Approximate values: calculated results with some random noise added.

In the case of Cu on Ga's site next to Si on Ga's site in zinc-blende GaAs (F-43m), the lowest energy found at a separation of 5.67 Å relative to the nearest-neighbor pair (charge state -1) from approximate r²SCAN is 0.3 eV.
Turning to a Cl–C defect pair (Cl_O–C_O) in beta-Ga2O3 (C2/m), the approximate r²SCAN lowest energy found at a separation of 4.01 Å relative to the nearest-neighbor pair (charge state -1) amounts to about 0.59 eV.
The approximate r²SCAN functional places the lowest energy found at a separation of 4.61 Å relative to the nearest-neighbor pair (charge state -1) for a Ta–Se defect pair (Ta_Mo–Se_S) in 2H-MoS2 (P63/mmc) at 0.0 eV.
Result for a Zr–F defect pair (Zr_In–F_O) in cubic In2O3, approximate r²SCAN level, lowest energy found at a separation of 4.34 Å relative to the nearest-neighbor pair (charge state +2): -0.01 eV.
Based on approximate r²SCAN, the lowest energy found at a separation of 3.21 Å relative to the nearest-neighbor pair (charge state 0) for C on N's site next to P on Si's site in Si2N2O (Cmc21) is estimated at 1.2 eV.
Approximate r²SCAN puts the lowest energy found at a separation of 3.96 Å relative to the nearest-neighbor pair (charge state +3) for a vacancy–Cl defect pair (V_O–Cl_O) in α-Al2O3 at about 0.17 eV.
This section concerns an In–C defect pair (In_Ga–C_Ga) in hexagonal GaN, whose lowest energy found at a separation of 4.5 Å relative to the nearest-neighbor pair (charge state +1) in approximate r²SCAN is 0.42 eV.
At the approximate r²SCAN level, the lowest energy found at a separation of 4.25 Å relative to the nearest-neighbor pair (charge state +1) for Na on Cu's site next to Zn on Cu's site in Cu2O (Pn-3m) is 0.04 eV.
Approximate r²SCAN puts the lowest energy found at a separation of 4.08 Å relative to the nearest-neighbor pair (charge state -1) for a N–Hf defect pair (N_O–Hf_Ge) in hexagonal GeO2 at about -0.59 eV.
What does approximate r²SCAN give for the lowest energy found at a separation of 4.36 Å relative to the nearest-neighbor pair (charge state -3) of a Lu–C defect pair (Lu_Hf–C_O) in monoclinic HfO2 (P21/c)? about -0.4 eV.
The lowest energy found at a separation of 4.62 Å relative to the nearest-neighbor pair (charge state -2) for N on O's site next to Y on Zr's site in HfZrO4 (Pc, an ordered alloy), according to approximate r²SCAN, is -0.1 eV.
The lowest energy found at a separation of 4.34 Å relative to the nearest-neighbor pair (charge state +3) obtained with approximate r²SCAN for a vacancy–Ti defect pair (V_O–Ti_In) in c-In2O3 is 0.3 eV.
The approximate r²SCAN lowest energy found at a separation of 3.38 Å relative to the nearest-neighbor pair (charge state -1) for a Hf–C defect pair (Hf_Si–C_N) in β-Si3N4 (P63/m) is -0.07 eV.
